Estimated by a model fitted to DFT

GdFeO3-type SrRuO3(010) with an inverse perovskite Ti3InN(100) overlayer was studied in ML-estimated r2SCAN+rVV10, where its interfacial work of separation equals 5.61 J/m2. Within ML-estimated r2SCAN+rVV10, monoclinic HfSe3(001) with an orthorhombic Ni2Si(100) overlayer (remark: this method failed a lab check: work of separation) is found to have an interfacial work of separation of 1.49 J/m2. Within ML-estimated r2SCAN+rVV10, trigonal GeO2(10-11) with a D8m W5Si3(110) overlayer (remark: this method failed a lab check: work of separation) is found to have an interfacial work of separation of 2.49 J/m2. D03 LaMg3(111) with a cubic ScAs(100) overlayer was studied in ML-estimated r2SCAN+rVV10, where its interfacial work of separation equals 1.37 J/m2. P-3m1 SnSe2(0001) on I4/mmm Ca4P2O(001) was studied in ML-estimated r2SCAN+rVV10, where its interfacial work of separation equals 0.62 J/m2. B1 MgO(100) with a hexagonal Tc(10-10) overlayer was studied in ML-estimated r2SCAN+rVV10 (remark: this method failed a lab check: work of separation), where its interfacial work of separation equals 1.09 J/m2. Within ML-estimated r2SCAN+rVV10, β-Mn-type Mo3Al2C(100) with a tetragonal Zr9S2(001) overlayer is found to have an interfacial work of separation of 4.8 J/m2. cubic ScSb(100) with a cubic NbC(100) overlayer was studied in ML-estimated r2SCAN+rVV10, where its interfacial work of separation equals 0.86 J/m2.